| Crystal | Theory | Remark | Ev(In0.1875Al0.8125Sb) - Ev(Al0.875Ga0.125Sb) [eV] |
|---|---|---|---|
| In0.1875Al0.8125Sb/Al0.875Ga0.125Sb on GaSb(001) | ML-HSE06 + SOC | this method failed a lab check | 0.09 |